ML estimates (not simulated directly)

ML-DFT-r2SCAN gives the (0001) surface of HfMn5Mg5 [P3m1] a γ_surf of 0.84 J/m². ML-DFT-HSE06 gives Na4MgIn(PO4)3 [R3c, #161] (remark: without LO-TO splitting) an ω_max(Γ) of 1177 cm⁻¹. ML-DFT-HSE06 gives CdSb2Br2 [R-3m, #166] a predicted bandgap of 1.32 eV. ML-DFT-r2SCAN gives CaTa8O14 [Pbam, #55] a rigidity modulus of 114 GPa. ML-DFT-r2SCAN predicts that magnesium metavanadate (MgV2O6) [C2/m, #12] has a hole effective mass m_p* of 3.20 m0. ML-r²SCAN+rVV10 gives Pt(111) deposited on HfSi(111) (remark: this method failed a lab check) an ideal work of separation (W_sep) of 4.75 J/m². ML-r²SCAN+U+rVV10 gives FrTi2Br7 [P21/m] a formation energy from the elements of -1.56 eV atom⁻¹. ML-r²SCAN+rVV10 with HSE06 band edges predicts that K on Ba's site in BaO [P4/nmm] (in the growth that favours it most) (remark: further charges may be stable) has a formation energy (E_F = E_g/2) of -0.58 eV. ML-r²SCAN+rVV10 predicts that a cubic SnTe(110)/rhombohedral Bi2Se3(0001) stack (remark: this method failed a lab check) has a separation work of 0.34 J/m². ML-DFT-PBEsol gives TiY2(001) surface [C2/m, #12] a work function φ of 3.25 eV. ML-DFT-r2SCAN predicts that ScSeF(10-10) surface [P63/mmc, #194] has a γ_surf of 0.45 J/m². ML-r²SCAN with HSE06 band edges predicts that Br substituting for S (Br(S)) in La2Cu2O2TeS [P4mm, #99] (defect formation energy minimized over growth conditions) (remark: further charges may be stable) has a formation energy (E_F = E_g/2) of 1.59 eV. ML-DFT-r2SCAN gives Er2Au5F21 [Pnnm, #58] an electron effective mass of 5.2 m0. ML-r²SCAN+rVV10 gives Cr(110) on Si2N2O(110) (sinoite structure) (remark: this method failed a lab check) an ideal work of separation (W_sep) of 2.50 J/m². ML-DFT-r2SCAN gives Mn5Ga2Sn3Ge4 [P-4m2, #115] a mean linear CTE at 300 K of 19.1 ppm/°C. ML-DFT-r2SCAN predicts that Sc3ZrAl2 [P4/mmm, #123] has a predicted bandgap of 0.00 eV. ML-DFT-r2SCAN predicts that a film of crystalline W3MoC4 on a-HfO2 (remark: a learned potential made the glass; this method failed a lab check) has a metal gate effective work function of 4.24 eV. ML-r²SCANh gives Zn8Sn4Ge3SiP16 [I-4] a formation energy from the elements of -0.30 eV atom⁻¹. ML-DFT-r2SCAN gives glassy Zr0.79Al0.13La0.08O1.895 (remark: a learned potential made the glass) an ε(0) of 22.3. ML-DFT-HSE06 gives Pb3S2Cl2 [C2/m, #12] a predicted bandgap of 2.15 eV. ML-r²SCAN and r²SCAN+rVV10 predicts that SrY2Se4 [Pnma, #62] has an optical dielectric constant of 6.16. ML-DFT-r2SCAN gives NbMoO5F [P21/c, #14] a B_0 of 60 GPa. ML-r²SCAN+rVV10 with HSE06 band edges gives the monoclinic Nb2O5(100)/tetragonal MgF2(100) heterojunction a valence band step from the substrate to the film of 2.59 eV. ML-DFT-r2SCAN predicts that Ag3Zn2Al3 [P-1, #2] has a formation energy from the elements of 0.01 eV atom⁻¹.